Estimates, from a fitted model

For each compound: ML-estimated formation enthalpy [eV/atom]; ML-estimated average atomic volume [Å^3]; ML-estimated rigidity [GPa]; ML-estimated maximum zone-centre phonon frequency [cm⁻¹]; ML-estimated melting point [kelvins]
Co3TeS6 = -0.46 16.23 52 411 1200
SbN = 0.20 16.86 43 590 1000
TbCd9As7 = -0.32 24.4 25 204 1200
Cr4.8Co0.2B3 = -0.35 9.47 180 727 2100
KEuO2 = -2.79 16.80 41 450 1900
S5Ga3 = -1.03 21.5 25 409 1400
magnesium tellurite (MgTeO3) = -1.97 13.49 41 755 1300
Zr0.55Y0.45O1.91 (Fm-3m) = -3.83 12.88 90 787 2600
LiCo = 0.05 13.02 26 430 930
LaRe2 = -0.03 20.0 40 231 2100
Ba3TeCl10 = -2.08 29.6 11 299 960
Li2Ag2SO5 = -1.51 12.09 19 1076 940
NaO4F = -0.92 13.31 9 1177 410
Cr2Ti5S16 = -1.20 18.87 28 432 1300
K2CsN (P6/mmm) = 0.09 34.2 5.4 317 620
Sr2Cr2O5 = -2.72 13.28 59 721 2100
TaMn1.9Sb0.1 = -0.17 13.74 100 343 1900
Cd6Fe3Sb7 = -0.07 24.5 22 211 840
La4CuO7 = -3.28 14.77 60 578 2200
NaH2IO = -1.20 18.87 7.4 2418 580
Tm4Ge3O12 = -3.08 13.24 56 869 2100
lanthanum monoxide (LaO) = -3.13 17.13 66 304 2700
Y2CdO4 = -3.18 14.94 51 593 2200
Ba2Zr3WO10 = -3.39 14.03 74 799 2200